- a-HfSiO₄ covered by MoSc: ML-r2SCAN (remark: a learned potential made the glass) unrelaxed work of adhesion 2.98 J/m^2
- BiNiF₅ (P2₁/c), T/K = 300: ML-r2SCAN κL (isotopically pure) 1.69 W/m·K
- RhO2 on ZnO(0001): ML-r2SCAN interfacial energy 1.37 J/m^2
- LaZn3As3 (P63/mmc), neutral La vacancy, La-rich: ML-r2SCAN E_form 5.22 eV
- Ir₆Fe₂Al₁₂TiLi₃ (I4̄3m): ML-r2SCAN shear modulus of elasticity 85 GPa
- interface of In₀.₇₅Ga₀.₂₅As₀.₉₃₇₅Sb₀.₀₆₂₅ with InAlAs (In fraction 0.5625) grown on InP(001): ML-HSE06 with spin–orbit coupling (remark: this method failed a lab check) conduction band lineup (In₀.₅₆₂₅Al₀.₄₃₇₅As measured from In₀.₇₅Ga₀.₂₅As₀.₉₃₇₅Sb₀.₀₆₂₅) 0.56 eV
- HfCaC₉N₅ (Pm): ML-r2SCAN electron-phonon resistivity at 300 K 36.9 μΩ cm
- SnSr₃O₄ (I4̄3m), (110) face: ML-r2SCAN surface energy 0.63 J/m^2
- GaNiBi (P6̄2m), interchange of one Ga atom and one Ni atom, charge: 0: ML-r2SCAN site-exchange energy for two neighboring atoms 1.04 eV
- SrS₂ (001) (I4/mcm)/RbF (100) (Fm3̄m) heterojunction: ML-r2SCAN+rVV10 with HSE06 band edges valence band lineup (SrS₂ measured from RbF) 1.27 eV
- a-ZrO₂ covered by crystalline WTiN₂: ML-r2SCAN (remark: a learned potential made the glass) unrelaxed work of adhesion 2.46 J/m^2
- zinc peroxide (ZnO₂) (Pa3̄), (100) face, from the bulk band edges: ML-HSE06 ionization energy 6.39 eV
- amorphous gallium-indium-tellurium-sulfur (11 at.% Ga, 6 at.% In, 37 at.% Te and 46 at.% S): ML-r2SCAN+rVV10 (remark: a learned potential made the glass) Young modulus 24.6 GPa
- Bi4O4Se3 (I4mm): ML-r2SCAN shear modulus of elasticity 28.3 GPa
- VCoTe₄ (P2/m), (001) face: ML-r2SCAN electron work function 5.03 eV
- InPt₇As₂ (I4/mmm), (109) face: ML-BEEF-vdW, on RPBE's structures BEEF-vdW adsorption energy of CO -1.60 eV